# Approximate values from a learned model for known or invented materials (not simulated directly)

Crystal	Space group	Case	Theory	Ionization energy [eV]
Y2(SiN2)3	R-3c	(11-20) surface, from the bulk band edges	ML-HSE06 hybrid DFT	5.2
CaF9Mn2Rb3	P-3m1	(01-11) slab, from the bulk band edges	ML-HSE06 hybrid DFT	5.4